ML-r2SCAN gives LaYTlSi (No. 38) a K_0 of 64 GPa.
ML-r2SCAN predicts that SrZn4Si2 (No. 65) has a K_0 of 73 GPa.